Approximate values from a learned model for real and hypothetical materials

Hg0.125Zn0.875Se0.625Te0.375/InP on InP(001) by ML-HSE06+SOC (remark: this method failed a lab check) => conduction band offset Ec(InP) − Ec(Hg0.125Zn0.875Se0.625Te0.375) -0.25 eV